None of the values below was calculated or measured; each is a machine-learned estimate of what the named method would yield. Some random noise has been added.

System: the Cr_i defect at the junction of LaGe and Si(111) (remark: an idealized interface); functional: ML-r2SCAN; interfacial segregation energy (energy at the preferred interface site, taking the semiconductor interior as zero): about -1.47 eV.
Density functional theory with ML-r2SCAN puts the segregation energy (energy change on moving the dopant from inside the semiconductor to its most stable interface site) for a single Mn interstitial at the interface that Si(111) forms with Nb3Ga (remark: an idealized interface) at -2.54 eV.
Q: What is the ML-r2SCAN best-site segregation energy (interface minus semiconductor interior) for the As_Si substitutional defect at the boundary between Si(001) and a film of a-Ho2Si2O7 (remark: an idealized interface; a learned potential made the glass)? A: about -0.5 eV.
The ML-r2SCAN number for the segregation energy per dopant atom of one vanadium atom in an interstitial position at the interface that Ge(001) forms with Er5Si3 (Mn5Si3 type) (remark: an idealized interface) is -1.8 eV.
When the Hf interstitial at the interface between a-Zr0.9Y0.1O1.95 and Si(001) (remark: an idealized interface; a learned potential made the glass) is treated with ML-r2SCAN, the dopant segregation energy (best interface site relative to the semiconductor interior, negative if the interface is preferred) is -1.9 eV.
As for an extra Hf atom between lattice sites at the buried interface of Ni2Ge (Co2Si type)-covered Ge(001) (remark: an idealized interface), the dopant segregation energy (positive if the dopant prefers the semiconductor interior to every interface site) with ML-r2SCAN comes out at -3.0 eV.
The ML-r2SCAN number for the interface segregation energy (lowest-energy interface site minus semiconductor bulk site) of an extra C atom between lattice sites at the junction of Hf5Ge3 and SiGe(001) (remark: an idealized interface) is -2.33 eV.
Within ML-r2SCAN, the dopant segregation energy (positive if the dopant prefers the semiconductor interior to every interface site) for an interface between WSi2 and SiGe(110) containing N occupying one Si site (remark: an idealized interface) comes to -2.38 eV.
For the dopant segregation energy (best interface site relative to the semiconductor interior, negative if the interface is preferred) for one Pd atom in an interstitial position in the interfacial region of Sn/Si(111) (remark: an idealized interface), the ML-r2SCAN value is -1.8 eV.
In this work, the interface segregation energy for the Ti_i defect at the ScNi5/SiGe(110) interface (remark: an idealized interface) at the ML-r2SCAN level is about -2.8 eV.
Note on the Sb (arsenic type)/SiGe(001) heterointerface hosting As occupying one Si site (remark: an idealized interface): segregation energy (dopant energy at the best interface site minus that inside the semiconductor) with ML-r2SCAN is -1.06 eV.
Method: ML-r2SCAN; property: segregation energy (final minus initial energy as the dopant leaves the semiconductor interior for the best interface site); structure: interstitial vanadium placed at the WGe2 (MoSi2 type)-on-Si(001) interface (remark: an idealized interface); value: -1.54 eV.
